Learned estimates of DFT results for known or invented materials (not calculations)

ML-r²SCAN run on ruthenium metal in P63/mmc, dilute limit of Ga doping finished: dissolution energy from the elemental solute = -0.06 eV
ML-r²SCAN run on a-ZrO2–Tl3Ta interface (remark: a learned potential made the glass; this method failed a lab check) finished: effective work function (EWF) = 3.95 eV
ML-HSE run on B7 Na3 O12 in P-1, B self-interstitial (B_i) (remark: further charges may be stable) finished: (0/−) CTL above the VBM = 4.90 eV
ML-r2SCAN+U run on Bi3 O20 S1 Sc5 Sr6 in R3 finished: me* = 0.89 m_e
ML-r2SCAN+rVV10 run on Cmcm LaRh(010) on Pbcn MgTe2O5(110) (remark: this method failed a lab check) finished: ideal work of separation (W_sep) = 2.53 J/m^2
ML-r²SCAN run on Cd2 O7 P1 V1 in Cm (remark: without LO-TO splitting) finished: highest optical phonon frequency at Γ = 1067 cm⁻¹
ML-r²SCAN run on YMn2Al9 in P6/mmm finished: plasma frequency = 2.89 eV
ML-r2SCAN+rVV10 run on Ba6Tl6In3Te11Se15 in I4/m finished: estimated band gap = 0.00 eV
ML-HSE06+SOC run on InP/MgSSe (Se fraction 0.6875) interface on InP(001) (remark: this method failed a lab check) finished: electron barrier from InP into MgS0.3125Se0.6875 = 0.82 eV
ML-HSE run on Bi1 Cr2 Cu2 Ga1 Ho2 S10(011) surface in P-1, from the bulk band edges (remark: 4f levels left out) finished: valence band maximum below the vacuum level = 5.84 eV
ML-r2SCAN+rVV10 with HSE06 band edges run on GaSe(0001) [P-6m2]/cubic GeTe(110) finished: hole barrier from GaSe into GeTe = -0.93 eV
ML-HSE06+SOC run on Zn0.1875Cd0.8125Se/In0.5625Ga0.4375As0.0625P0.9375 on InP(001) (remark: this method failed a lab check) finished: hole barrier from Zn0.1875Cd0.8125Se into In0.5625Ga0.4375As0.0625P0.9375 = -0.45 eV
ML-r²SCAN run on AlAs(110) contacted by TaRh3 finished: specific interface energy γi = 0.69 J/m^2
ML-r²SCAN run on Bi2 F7 Na1 in Cmc21 finished: incompressibility = 45.5 GPa
ML-HSE06 on a learned potential's paths run on La2 Mn2 O7 in Fd-3m, Va_O migration, ion charge: -2, path: the easiest finished: E_mig = 0.78 eV
ML-r²SCAN run on Co1 Ge1 Mn1 in P-3m1 finished: mean linear CTE at 300 K = 15.9 10⁻⁶/K
ML-r²SCAN run on Cr1 Fe3 in Pm-3n finished: plasma frequency = 3.39 eV
ML-r2SCAN+rVV10 with HSE06 band edges run on monolayer MoSi2N4 on As(0001) (remark: this method failed a lab check) finished: Schottky barrier height for electrons = 0.87 eV
ML-r2SCAN+rVV10 with HSE06 band edges run on monolayer h-BN/TiN(100) (remark: this method failed a lab check) finished: Schottky barrier height for electrons = 1.30 eV
ML-r²SCAN run on Rh1 Si3 Zn1 in P21/m finished: plasma frequency = 4.07 eV
ML-r²SCAN run on Ag3 F8 Rh1 in C222 finished: shear modulus of elasticity = 8.3 GPa
ML-RPBE run on Mg5Sb4 in P63/mcm, (10-10) surface finished: RPBE ΔE_ads(*S) = -0.90 eV
ML-r2SCAN+rVV10 run on glassy Hf0.75W0.19Zr0.06O1.31N0.59 (remark: a learned potential made the glass) finished: Young's modulus = 143 GPa
ML-r2SCAN+rVV10 run on Rh1 Ru1 Te2 Tm1 Zr1 in R3m finished: mh = 0.42 m_e